Os2IrB6 (Cmcm), neutral Ir vacancy, Ir-rich / ML-r²SCAN / formation energy E_f 2.41 eV
rhombohedral ordered Mg0.5Cd0.5Te (R3m), gallium substituting for magnesium / ML-r2SCAN+rVV10 with HSE06 band edges (remark: further charges may be stable) / (0/+1) donor level above the valence band 1.92 eV
In0.3125Ga0.6875As0.75Sb0.25/AlAsSb (Sb content 81.25%) heterostructure (substrate: InAs(001)) / ML-HSE06 + SOC (remark: this method failed a lab check) / conduction band offset of the second layer with respect to the first layer 1.08 eV
CoAl(110) on NbC(001) (rock salt structure) / ML-r2SCAN+rVV10 (remark: this method failed a lab check) / interfacial work of separation 2.65 J/m^2
monoclinic Bi10Cu11P2S23(001) surface (Pm) / an ML model of the study of adsorption in HSE06 (starting from r2SCAN's structures) / E_ads(S) from HSE06 0.19 eV
Li3NbO4 (100)/TiO2 (100) [P4_2/mnm] heterostructure / ML-r2SCAN+rVV10 with HSE06 band edges / valence band offset of the film with respect to the substrate -0.40 eV
tetragonal RuRe2O6 (ruthenium rhenium oxide) (P4_2/mnm) / ML-PBEsol / intrinsic resistivity at 300 K 29.2 micro-ohm cm
largely disordered LaTi on amorphous ZrO2 / ML-r²SCAN (remark: a learned potential made the glass; this method failed a lab check) / gate electrode EWF 3.51 eV
hexagonal Zr9Ni4Pt intermetallic (P6_3/mmc) / ML-r²SCAN / plasma energy ħω_p 1.96 eV
LiYF4 (112) (scheelite structure) with a K (110) overlayer / ML-r2SCAN+rVV10 (remark: this method failed a lab check) / interfacial work of separation 0.25 J/m^2
orthorhombic Tb3Pt4Ga4 intermetallic (Immm), (013) slab / ML-r²SCAN / workfunction 3.71 eV
amorphous Ta68Se32 oxide / an ML model of a learned potential / specific mass 5.51 g cm⁻³
AlN (0001) contacted by PdCoO2 / ML-r²SCAN / interface energy -3.84 J/m^2
BeAl2O4 (101)/CdSiAs2 (110) heterostructure / ML-r2SCAN+rVV10 with HSE06 band edges / valence band offset of the film with respect to the substrate -3.72 eV
orthorhombic Ti2SnO5 (titanium tin oxide) (Pbca), aluminum substituting for titanium / ML-HSE06 (remark: further charges may be stable) / acceptor ionization energy (−1/0) 0.46 eV
glassy Si0.66Ca0.29Zn0.05Ox / ML-r²SCAN (remark: a learned potential made the glass) / low-frequency dielectric constant 6.85